Surrogate-model predictions for real and hypothetical materials (not first-principles results).

Ni₂Si(101) (Pnma) on a RbPrSe₂(0001) (R3̄m) substrate by ML-r2SCAN+rVV10 with HSE06 band edges (remark: this method failed a lab check; 4f levels left out) => n-type Schottky barrier 2.5 eV
ZrGe₂(010) (Cmcm) on a Na₂HgO₂(110) (I4/mmm) substrate by ML-r2SCAN+rVV10 with HSE06 band edges (remark: this method failed a lab check) => n-type Schottky barrier 0.3 eV
Hf₃AlN(001) (Cmcm) on an AgInTe₂(110) (I4̄2d) substrate by ML-r2SCAN+rVV10 with HSE06 band edges (remark: this method failed a lab check) => n-type Schottky barrier 0.0 eV
Ni₃N(0001) (P6₃22) on an InGaO₃(101̄2) (P6₃/mmc) substrate by ML-r2SCAN+rVV10 with HSE06 band edges (remark: this method failed a lab check) => n-type Schottky barrier 0.1 eV
SrSn₂As₂(0001) (R3̄m) on an YScO₃(110) (Pnma) substrate by ML-r2SCAN+rVV10 with HSE06 band edges (remark: this method failed a lab check) => n-type Schottky barrier 3.0 eV
Pd₂Si(101̄0) (P6̄2m) on a SnO₂(100) (P4₂/mnm) substrate, lattice match 2 by ML-r2SCAN+rVV10 with HSE06 band edges (remark: this method failed a lab check) => n-type Schottky barrier -0.3 eV
TaSe₃(001) (P2₁/m) on a CuInTe₂(110) (I4̄2d) substrate by ML-r2SCAN+rVV10 with HSE06 band edges (remark: this method failed a lab check) => n-type Schottky barrier 0.6 eV
Sn(110) (I4₁/amd) on a NaCl(110) (Fm3̄m) substrate by ML-r2SCAN+rVV10 with HSE06 band edges (remark: this method failed a lab check) => n-type Schottky barrier 3.1 eV
P-6m2 ZrTe(11-20) on P21/m Zn3Mo2O9(001) by ML-r2SCAN+rVV10 with HSE06 band edges (remark: this method failed a lab check) => n-type Schottky barrier 0.9 eV
I4/mmm NbPd3(001) on Pnma NdRhO3(011) by ML-r2SCAN+rVV10 with HSE06 band edges (remark: this method failed a lab check; 4f levels left out) => n-type Schottky barrier 0.8 eV
Fm-3m Au(110) on Fm-3m NaBr(100) by ML-r2SCAN+rVV10 with HSE06 band edges (remark: this method failed a lab check) => n-type Schottky barrier 2.5 eV
In(001) (I4/mmm) on a Ba₃P₂O₈(0001) (R3̄m) substrate by ML-r2SCAN+rVV10 with HSE06 band edges (remark: this method failed a lab check) => n-type Schottky barrier 4.3 eV
Al(111) (Fm3̄m) on a ZnGa₂O₄(110) (Fd3̄m) substrate by ML-r2SCAN+rVV10 with HSE06 band edges (remark: this method failed a lab check) => n-type Schottky barrier 0.4 eV
BaAg₂(011) (Imma) on a BaMg₂As₂(101̄1) (P3̄m1) substrate by ML-r2SCAN+rVV10 with HSE06 band edges (remark: this method failed a lab check) => n-type Schottky barrier 0.3 eV
VRh₃(111) (Pm3̄m) on a SiSe₂(100) (Ibam) substrate by ML-r2SCAN+rVV10 with HSE06 band edges (remark: this method failed a lab check) => n-type Schottky barrier 1.1 eV
Al(111) (Fm3̄m) on an AlF₃(112̄0) (R3̄c) substrate by ML-r2SCAN+rVV10 with HSE06 band edges (remark: this method failed a lab check) => n-type Schottky barrier 2.1 eV
TaB₂(101̄1) (P6/mmm) on a V₂O₅(001) (P2₁/m) substrate by ML-r2SCAN+rVV10 with HSE06 band edges (remark: this method failed a lab check) => n-type Schottky barrier 0.3 eV
R-3c Ti2O3(11-20) on P3121 SnO2(10-10) by ML-r2SCAN+rVV10 with HSE06 band edges (remark: this method failed a lab check) => n-type Schottky barrier -0.1 eV
NdZn(100) (Pm3̄m) on a LaP(100) (Fm3̄m) substrate by ML-r2SCAN+rVV10 with HSE06 band edges (remark: this method failed a lab check; 4f levels left out) => n-type Schottky barrier -0.5 eV
P6/mmm YSi2(10-10) on P42/nmc HfO2(100), fit 3 by ML-r2SCAN+rVV10 with HSE06 band edges (remark: this method failed a lab check) => n-type Schottky barrier 1.9 eV
Bi(011̄5) (R3̄m) on a Sm₂O₂S(011̄1) (P3̄m1) substrate by ML-r2SCAN+rVV10 with HSE06 band edges (remark: this method failed a lab check; 4f levels left out) => n-type Schottky barrier 1.8 eV
ZrTe(112̄0) (P6̄m2) on a La₂O₃(011̄1) (P3̄m1) substrate by ML-r2SCAN+rVV10 with HSE06 band edges (remark: this method failed a lab check) => n-type Schottky barrier 1.3 eV
YPt₃(111) (Pm3̄m) on a ZnTiO₃(0001) (R3̄) substrate by ML-r2SCAN+rVV10 with HSE06 band edges (remark: this method failed a lab check) => n-type Schottky barrier 1.1 eV
Fm-3m PrH2(110) on Pnma SrY2O4(100), fit 3 by ML-r2SCAN+rVV10 with HSE06 band edges (remark: this method failed a lab check; 4f levels left out) => n-type Schottky barrier 1.2 eV
NbTe₄(100) (P4/mcc) on a BaMoO₄(112) (I4₁/a) substrate, lattice match 2 by ML-r2SCAN+rVV10 with HSE06 band edges (remark: this method failed a lab check) => n-type Schottky barrier 2.3 eV
Pt(110) (Fm3̄m) on an AgAlS₂(110) (I4̄2d) substrate by ML-r2SCAN+rVV10 with HSE06 band edges (remark: this method failed a lab check) => n-type Schottky barrier 1.7 eV
NbN(100) (Fm3̄m) on a ScPtSb(110) (F4̄3m) substrate by ML-r2SCAN+rVV10 with HSE06 band edges (remark: this method failed a lab check) => n-type Schottky barrier 0.9 eV
RuO₂(100) (P4₂/mnm) on an Al₄CO₄(010) (Cmc2₁) substrate, lattice match 2 by ML-r2SCAN+rVV10 with HSE06 band edges (remark: this method failed a lab check) => n-type Schottky barrier 3.1 eV
Zr₉S₂(101) (I4₁/amd) on a ZnSnF₆(011̄2) (R3̄) substrate by ML-r2SCAN+rVV10 with HSE06 band edges (remark: this method failed a lab check) => n-type Schottky barrier 0.2 eV
Cu₃Al(021) (Pmmn) on a BaZrN₂(001) (P4/nmm) substrate by ML-r2SCAN+rVV10 with HSE06 band edges (remark: this method failed a lab check) => n-type Schottky barrier 0.5 eV
WSi₂(001) (I4/mmm) on a MgS(100) (Fm3̄m) substrate by ML-r2SCAN+rVV10 with HSE06 band edges (remark: this method failed a lab check) => n-type Schottky barrier 1.5 eV
P63/mmc NiSb(10-10) on Fm-3m LiF(100) by ML-r2SCAN+rVV10 with HSE06 band edges (remark: this method failed a lab check) => n-type Schottky barrier 5.6 eV